# Estimates from a network trained on simulations for possibly hypothetical materials (not simulated directly)

ML-r2SCAN gives Ni$_{6}$AuSb (#123) an interband ε2 (0.5 eV) of 88. ML-r2SCAN gives MnNi$_{2}$Rh (#119) an interband ε2 (0.5 eV) of 108. ML-r2SCAN predicts that Zr4AuLaN2 (P-6m2) has an interband ε2 (0.5 eV) of 58. ML-r2SCAN gives Ca3Au9V2 (R-3m) an interband ε2 (0.5 eV) of 75. ML-r2SCAN gives ScRh5 (P6/mmm) an interband ε2 (0.5 eV) of 136. ML-r2SCAN gives Ru$_{2}$InSn (#225) an interband ε2 (0.5 eV) of 12.8. ML-r2SCAN predicts that Ba15Mg4Ge4N9 (Fmm2) has an interband ε2 (0.5 eV) of 3.98. ML-r²SCAN+U gives Ir$_{3}$MgFe$_{4}$O$_{12}$ (#204) an interband ε2 (0.5 eV) of 9.4. ML-r2SCAN predicts that Zr$_{4}$MoZn$_{3}$ (#123) has an interband ε2 (0.5 eV) of 58. ML-r2SCAN gives Zr2TiInN (P4/mmm) an interband ε2 (0.5 eV) of 59. ML-r2SCAN gives MgCo$_{4}$Si$_{6}$ (#121) an interband ε2 (0.5 eV) of 28.5. ML-r2SCAN predicts that Ga3Pt4Rh3S2 (P3m1) has an interband ε2 (0.5 eV) of 54. ML-r2SCAN predicts that TaVO$_{2}$ (#139) has an interband ε2 (0.5 eV) of 15.5. ML-r2SCAN gives HfZnSnAl (#47) an interband ε2 (0.5 eV) of 39.8. ML-r2SCAN predicts that Al$_{8}$Sb (#139) has an interband ε2 (0.5 eV) of 206. ML-r²SCAN+rVV10 gives Bi$_{7}$Te (#166) an interband ε2 (0.5 eV) of 95.